# Predictions of a model fitted to DFT for possibly hypothetical materials (not calculations)

Within ML-r²SCAN + spin-orbit coupling, Tb2O6Se in I-42m is found to have a spin splitting ΔCB of 0.0 meV. C20H12S2Ag8 in Pnma was studied in ML-r²SCAN + spin-orbit coupling, where its spin splitting ΔCB equals 0.0 meV.